Compound	Symmetry	Case	Functional	Result
Er2MgS4	Fd-3m	at 300 K	ML-DFT (r2SCAN)	median group velocity of heat-carrying phonons 2.30 km s⁻¹
cubic TiAg₂Zn	Fm-3m	-	ML-DFT (r2SCAN)	absorptive part ε_2 of the complex permittivity for 633 nm light 12.5
orthorhombic K₅TiCl₈	Cmmm	-	ML-r2SCAN+U shifted to the HSE06 gap	long-wavelength Δn 0.0122
tetragonal ZnPd₅Au₄	P4/mmm	-	ML-DFT (r2SCAN)	density of states at the Fermi level 0.340 per eV per atom
orthorhombic Sc₂VAsO₈	Pbcn	evaluated at temperature T = 300 K	ML-r2SCAN+U	κ_L 6.2 W/m-K
tetragonal Hf₂Zn₆PbO₁₂	P4₁22	-	ML-r2SCAN+rVV10	estimated V(∂E_g^dir/∂V) -2.30 eV
monoclinic Ag₃VBr₇	C2	-	ML-r2SCAN+U+rVV10	crystal density 5.20 g/cc
Cs2HfF6	P-3m1	(10-10) surface, from the bulk band edges	ML-DFT (r2SCAN)	electron affinity χ 0.22 eV